props['Fd-3m La2Sn2S7']['ML-estimated formation enthalpy'] = '-1.49 eV per atom'
props['ordered ScAl0.5Ga0.5']['ML-estimated formation enthalpy'] = '-0.60 eV per atom'
props['monoclinic Ti0.99V0.01O2 (C2/m)']['ML-estimated formation enthalpy'] = '-3.27 eV per atom'
props['Se5Pb3']['ML-estimated formation enthalpy'] = '-0.11 eV per atom'
props['P312 Zr3Ga']['ML-estimated formation enthalpy'] = '-0.38 eV per atom'
props['Ag2CoO2']['ML-estimated formation enthalpy'] = '-0.62 eV per atom'
props['Ba2Li2IrBr10']['ML-estimated formation enthalpy'] = '-1.65 eV per atom'
props['FeSe6O13']['ML-estimated formation enthalpy'] = '-0.94 eV per atom'
props['SrAl4Ni']['ML-estimated formation enthalpy'] = '-0.44 eV per atom'
props['LiCoS2']['ML-estimated formation enthalpy'] = '-0.96 eV per atom'
props['Fe5Ga3']['ML-estimated formation enthalpy'] = '-0.16 eV per atom'